Neural-network predictions for known or invented materials.

When MoRh3 on InGaAs2(001) is calculated with ML-r2SCAN, the interfacial energy σ is 0.69 J/m². When the V$_{2}$Ga$_{5}$/AlGaSb$_{2}$(110) interface is calculated with ML-r2SCAN, the interfacial energy σ is 1.10 J/m². When MoPt2Si3 on Si(110), with segregated Ca is calculated with ML-r2SCAN, the interfacial energy σ is 0.37 J/m². When the Hf$_{3}$Si$_{2}$/4H-SiC(0001) interface is calculated with ML-r2SCAN, the interfacial energy σ is 1.83 J/m². We ran ML-r2SCAN on the ScH$_{2}$/GaN(0001) interface and found that its interfacial energy σ is 0.06 J/m². When the Hf$_{2}$Pd/Si(100) interface, with Te segregation is calculated with ML-r2SCAN, the interfacial energy σ is 0.41 J/m². We ran ML-r2SCAN on the Ti$_{3}$Rh$_{5}$/AlN(0001) interface and found that its interfacial energy σ is 2.34 J/m². We ran ML-r2SCAN on Nb3Sn on InAlAs2(001) and found that its interfacial energy σ is 0.50 J/m². We ran ML-r2SCAN on the Rh/ZnO(0001) interface and found that its interfacial energy σ is 2.00 J/m². We ran ML-r2SCAN on the Er$_{3}$Si$_{5}$/CdTe(001) interface and found that its interfacial energy σ is -0.01 J/m². We ran ML-r2SCAN on the W/AlGaN$_{2}$(000$\bar{1}$) interface and found that its interfacial energy σ is 1.92 J/m². When the TiGa$_{3}$/GaSb(110) interface is calculated with ML-r2SCAN, the interfacial energy σ is 1.09 J/m². We ran ML-r2SCAN on HfMo2 on ZnO(10-10) and found that its interfacial energy σ is -1.89 J/m². We ran ML-r2SCAN on NiSi2 on InP(001) and found that its interfacial energy σ is 0.82 J/m². We ran ML-r2SCAN on the ZrIr$_{3}$/ZnSe(001) interface and found that its interfacial energy σ is 0.66 J/m². When the AuSb$_{2}$/Si(100) interface is calculated with ML-r2SCAN, the interfacial energy σ is 0.70 J/m².